A fitted model's guesses for known or invented materials (not calculations).

Calculations on amorphous Si56Al20Ba17B7 oxynitride with 28% N with ML-r2SCAN with HSE06's shift (remark: a learned potential made the glass; this method failed a lab check) yield an estimated Tauc gap of 5.23 eV. Calculations on N replacing O in Ga4 O8 Ti1 in C2/m, No. 12 with ML-HSE06 hybrid DFT (remark: further charges may be stable) yield a (-1/0) defect level above the top of the valence band of 1.57 eV. Calculations on amorphous As–Sb–Te–Se (7 at.% As, 44 at.% Sb, 29 at.% Te and 20 at.% Se) with ML-r2SCAN+rVV10 (remark: a learned potential made the glass) yield a formation energy of -0.03 eV atom⁻¹. Calculations on the (111) surface plane of Hf1 Pt1 Zr1 in C2/m, No. 12 with ML-r2SCAN meta-GGA yield a surface energy γ of 1.87 J/m2. With ML-r2SCAN meta-GGA, we obtain for H1 O7 Rb1 S2 in P2₁/c, No. 14 an electronic part of the relative permittivity at the r²SCAN level of 2.20. Calculations on amorphous Ge–P–Se (25 at.% Ge, 20 at.% P and 55 at.% Se) with ML-r2SCAN with HSE06's shift (remark: a learned potential made the glass; this method failed a lab check) yield an estimated Tauc gap of 1.46 eV. With ML-r2SCAN+rVV10 with HSE06 band edges, we obtain for Si on Pa's site in NaPtPaS3 in Cmcm (remark: further charges may be stable) a (-1/0) defect level above the top of the valence band of 0.84 eV. Calculations on C1 Cr1 Na3 O6 S2 Ti8 in C2/m, No. 12 with ML-r2SCAN meta-GGA yield a free-carrier plasma frequency of 1.77 eV. With ML-r2SCAN+rVV10, we obtain for the (31-2) surface of RbSbBr4Cl2 in Cm a surface energy γ of 0.14 J/m2. Calculations on R-3m KLaTe2(0001) on F-43m CdSe(110) with ML-r2SCAN+rVV10 with HSE06 band edges yield an Ev(KLaTe₂) - Ev(CdSe) of 1.82 eV. With ML-r2SCAN meta-GGA, we obtain for the (0001) surface plane of Ag1 Hf2 N1 in P6₃/mmc, No. 194 a surface energy γ of 1.59 J/m2. Calculations on H5 Nb2 O20 P3 Pd3 Ti2 in P1, No. 1 with ML-r2SCAN and HSE06 yield an ε∞ of 3.70. With ML-r2SCAN+rVV10, we obtain for amorphous Si88Ca6B6 oxide (remark: a learned potential made the glass) a mass density ρm of 2.25 g/cc. With ML-r2SCAN meta-GGA, we obtain for the CdSe (0001)–HfRh interface a specific interface energy γi of -0.04 J/m2. With ML-HSE06 with spin-orbit coupling, we obtain for thallium bismuth telluride in R3̄m, No. 166 an estimated band gap of 0.18 eV. With ML-r2SCAN+rVV10, we obtain for a bilayer of TaPtTe₅ (remark: this method failed a lab check) a reversible work of separation per unit interface area of 0.348 J/m2.